Neural-network predictions for real and hypothetical materials (not simulated directly):

Calculations on the silicon nitride (10−10) (β-silicon nitride type)/cobalt aluminide (110) interface with ML-r2SCAN+rVV10 with HSE06 band edges yield an electron barrier height of 3.51 eV.